Note: every value here is a machine-learned estimate of the named method's result; none was calculated or measured. Some random noise has been added.

The table lists the estimated HSE06 neutral-pair binding energy for Ge containing Hf substituting for Ge and the Cl_i defect as nearest neighbours as 1.11 eV.
Next is Si (Fd-3m) containing a single H interstitial attached to a vacancy whose nearest neighbours include two C, where estimated HSE06 puts the capture energy (drop in energy on adding one neutral interstitial to the neutral cluster) at about 3.2 eV.
Based on estimated HSE06, the total binding energy (neutral cluster relative to all its separate neutral parts, positive if bound) for a vacancy whose nearest neighbours include two Te and one Se in germanium is estimated at 6.6 eV.
This section concerns the nearest-neighbour pair of substitutional W and interstitial Al in germanium (remark: all defects neutral), whose binding energy in estimated HSE06 is 2.4 eV.
Note on a monovacancy with two C and two S substituted in its first shell in Ge (Fd-3m): total association energy (energy released when the vacancy and all dopants come together, all species neutral) with estimated HSE06 is 4.9 eV.
For the 1NN complex of a substitutional vanadium atom with an extra N atom between lattice sites in silicon (remark: all defects neutral), we find the estimated HSE06 defect-defect binding energy to be 2.7 eV.
Q: What is the estimated HSE06 pair binding energy for a pair of adjacent defects in Ge comprising interstitial Ag and Cu at an interstitial site (remark: all defects neutral)? A: 0.6 eV.
For a system consisting of substitutional Na with N on a host lattice site as its nearest neighbour in silicon, the estimated HSE06 pair dissociation energy (energy needed to split the neutral pair into isolated neutral defects) is 3.1 eV.
What does estimated HSE06 give for the pair binding energy of a substitutional Ca atom as a nearest neighbour of H on the Si sublattice in silicon (remark: all defects neutral)? 3.1 eV.
With the estimated HSE06 functional, the total association energy (energy released when the vacancy and all dopants come together, all species neutral) for a vacancy with two Be and two Ga on neighbouring lattice sites in Si (Fd-3m) works out to 5.68 eV.
Within the estimated HSE06 approximation, the incremental binding energy (separate cluster and interstitial minus the combined complex, all neutral) for an extra N atom between lattice sites held at a vacant site bordered by one Al in substitutional positions in Ge takes the value 3.9 eV.
[estimated HSE06] The binding energy (drop in energy from two distant neutral defects to one neutral pair) for one Te atom in place of a host Ge atom and Li on a host lattice site on neighbouring sites in germanium is 2.7 eV.
The short answer is that the estimated HSE06 capture energy (drop in energy on adding one neutral interstitial to the neutral cluster) for an interstitial Zr atom trapped by the dopant-decorated vacancy As2V in Ge (Fd-3m) is 2.38 eV.
When the complex formed when the O interstitial joins the P2V complex in Si (Fd-3m) is treated with estimated HSE06, the incremental binding energy (separate cluster and interstitial minus the combined complex, all neutral) is 2.7 eV.
Entry for the first-neighbour pair formed by Ta on the Si sublattice and S substituting for Ge in SiGe: estimated HSE06 pair binding energy (energy of the isolated neutral defects minus that of the neutral pair) = 1.53 eV.
In the case of an extra Zr atom between lattice sites bound to a vacancy whose nearest neighbours include four Ge in silicon, the interstitial binding energy (relative to the existing neutral cluster and a distant neutral interstitial, positive if bound) from estimated HSE06 is about 2.7 eV.
